Machine-learned estimates follow: all values approximate what the named method would give, and none is a calculation or measurement. Some random noise has been added.

Our ML-estimated r2SCAN+rVV10 estimate of the relaxed work of adhesion for yttrium tantalate (010) (M′-fergusonite type) coated with tantalum(110), with phosphorus at 4.7 atoms per nm² at the boundary (remark: this method failed a lab check: a work of adhesion's change between two substrates) is 0.5 J/m^2.
ML-estimated r2SCAN+rVV10 puts the relaxed separation work for the chromium(110)/zinc oxide (10-10) (wurtzite type) junction incorporating chlorine at 3.0 atoms per nm² (remark: this method failed a lab check: a work of adhesion's change between two substrates) at 1.03 J/m^2.
For the lanthanum(111)/hafnium carbide (001) (rock salt type) stack with a sheet density of 5.8e14 titanium atoms per cm² between the layers (remark: not checked against measurements), ML-estimated DFT (r2SCAN) gives the relaxed film-substrate work of separation as about 2.0 J/m^2.
The table lists the ML-estimated DFT (r2SCAN) work of separation after relaxation for lead(001) on palladium silicide (10-11) (Fe2P type) with 3.5 atoms/nm² of carbon where the two meet (remark: not checked against measurements) as 1.0 J/m^2.
The entry for tin(100) on hafnium germanate (001) (scheelite type) with sulfur at 4.3 atoms per nm² where the two meet (remark: not checked against measurements) records the ML-estimated DFT (r2SCAN) work of separation (relaxed separated slabs minus the joined interface, per unit area, with the impurity on its preferred side) as 0.11 J/m^2.
Property: work of adhesion (energy per area to part the interface into relaxed surfaces, leaving the impurity where the energy is lower); system: nickel(001)/zirconia(100) (polar orthorhombic hafnia structure) with 3/4 ML of hydrogen between film and substrate (remark: not checked against measurements); ML-estimated DFT (r2SCAN) value: 0.5 J/m^2.
Note on the tungsten(110)/Co-terminated cobalt monosilicide (111) (FeSi type) junction incorporating 12.1 atoms/nm² of fluorine (remark: this method has passed no lab check, and failed one on pairs that react): relaxed separation work (lower of the values for leaving the impurity on the film or on the substrate) with ML-estimated r2SCAN+rVV10 is 0.2 J/m^2.
In this work, the relaxed interfacial work of separation for platinum(111) on PtCoO2(01-12) (delafossite type) with hydrogen at 1/2 monolayer coverage where the two meet (remark: not checked against measurements) at the ML-estimated DFT (r2SCAN) level is about 1.09 J/m^2.
Q: What is the ML-estimated r2SCAN+rVV10 relaxed work of separation (impurity left on the energetically preferred surface) for nickel(111) on bismuth oxide (-101) (bismite type) with a sheet density of 8.3e14 chromium atoms per cm² where the two meet (remark: this method failed a lab check: a work of adhesion's change between two substrates)? A: 2.45 J/m^2.
The predicted relaxed work of adhesion for bismuth(0001) deposited over a sheet density of 9.7e14 fluorine atoms per cm² on Ta-terminated tantalum diboride (0001) (aluminium diboride type) (remark: not checked against measurements), using ML-estimated DFT (r2SCAN), is 0.1 J/m^2.
The relaxed separation work obtained with ML-estimated r2SCAN+rVV10 for indium oxide (110) (bixbyite structure) covered first with an amount of nitrogen equivalent to 1/2 ML and then with AgMg(110) (remark: this method failed a lab check: a work of adhesion's change between two substrates) is about 1.5 J/m^2.
The ML-estimated DFT (r2SCAN) result for the relaxed adhesion energy (work per area to split the interface, minimized over which surface keeps the impurity) of a layer of rhodium(111) on a substrate of lithium phosphate (110) (lithiophosphate type) with oxygen at an areal density of 6.5 nm^-2 sandwiched between them (remark: not checked against measurements) is about 0.2 J/m^2.
For reference, the ML-estimated DFT (r2SCAN) film-substrate work of separation (including relaxation, with the impurity remaining on the surface where it is more stable) for the gold(001)/titanium monosilicide (110) (FeB type) junction incorporating a sheet density of 5.4e14 manganese atoms per cm² (remark: not checked against measurements) is 2.4 J/m^2.
Density functional theory with ML-estimated DFT (r2SCAN) puts the work of adhesion (energy per area to part the interface into relaxed surfaces, leaving the impurity where the energy is lower) for a layer of rhodium(111) on a substrate of silicon nitride (0001) (α-silicon nitride structure) with 7.7 fluorine atoms per square nanometre sandwiched between them (remark: not checked against measurements) at 1.04 J/m^2.
Our ML-estimated r2SCAN+rVV10 estimate of the work of separation (relaxed separated slabs minus the joined interface, per unit area, with the impurity on its preferred side) for the indium(101)/VSi-terminated trivanadium silicide (001) (A15 type) boundary decorated with 4.6e14 zirconium atoms per square centimetre (remark: this method has passed no lab check, and failed one on pairs that react) is about 2.77 J/m^2.
